Within ML-r2SCAN meta-GGA, ScAl3 in contact with AlAs(110) is found to have an interfacial energy γ of 0.9 J m-2.

CsHBr2 (C2/c) was studied in ML-r²SCAN+rVV10, where its formation energy per atom equals -1.2 eV atom⁻¹.

The (021) surface of Li3BaSn2 (C2/m) was studied in ML-r2SCAN meta-GGA, where its WF equals 2.7 eV.

The Zn–Cu antisite pair in Zn2Cu3O5 (P2) (charge: 0) was studied in ML-r2SCAN meta-GGA, where its formation energy of a pair of neighbouring anti-site defects equals 0.2 eV.